Estimated by a model fitted to DFT

monoclinic HfO2, Ca_{Hf}-Mo_{Hf}
functional: estimated HSE06 hybrid DFT
binding energy of the complex (positive if bound) for Ca_{Hf}^-2 + Mo_{Hf}^0 ⇌ (Ca_{Hf}-Mo_{Hf})^-2: 0.14 eV